These calculated values have been blurred a little, so none is exact

Calculations on vacancy-assisted Mo on Ti sites (with V_Ti) in rock-salt TiN with approximate r2SCAN (remark: The test that the top is a first-order saddle didn't settle) yield a diffusion barrier (in all three dimensions) of 4.59 eV.